# Output of a DFT surrogate for known or invented materials (not first-principles results)

Task: estimate the ML-r²SCAN+rVV10 result for BiY7O12 [C2/c, monoclinic].
Answer: predicted band-gap energy 3.23 eV